Approximate values: calculated results with some random noise added.

Within the approximate HSE06 approximation, the energy on the As site in the fourth atomic layer of GaAs relative to the main interface site for Sb_As at the Al0.25Ga0.75As/GaAs(001) interface (1.56×10¹⁴ atoms/cm²) takes the value about 0.02 eV.
The charge-state transition level (0/+) referenced to the VBM obtained with approximate HSE06 for indium at the tin position in rutile SnO2 is 0.35 eV.
The approximate HSE06 data give the binding energy of the complex for EF at the CBM (> 0 is attractive) for a pair made of a silicon-on-hafnium antisite defect and phosphorus at the silicon position in hafnon (HfSiO4) (remark: P_Si–Si_Hf(-5) can rearrange into a lower defect; P_Si–Si_Hf(-5) may not be converged; some electrons of P_Si(-5) may be the host's own; P_Si(-5) may not be converged) as 0.6 eV.
At the approximate r2SCAN level, the GB segregation energy at the energetically preferred site for In in Pt at 850 K is about -0.38 eV.
Going by approximate r2SCAN, the grain-boundary segregation free energy ΔG_seg for Cd in Au at 850 K should be about -0.47 eV.
The per-defect segregation energy for a Σ = 9 (114) CSL boundary in tungsten (second configuration) doped with Cl interstitially at site 2 and substitutionally at the spacious host site, according to approximate r2SCAN, is about -3.0 eV.
System: substitutional S on the As or P site at the In0.5Al0.5As/InP(001) heterointerface (0.72×10¹⁴ atoms/cm²); functional: approximate r2SCAN; interfacial segregation energy relative to bulk InP: about -0.03 eV.
In this work, the VBO (SrFI relative to BiOCl) for the bismuth oxychloride/SrFI vdW heterojunction (remark: this method failed a lab check: barrier for holes) at the approximate r²SCAN+rVV10 with HSE06 band edges level is 0.9 eV.
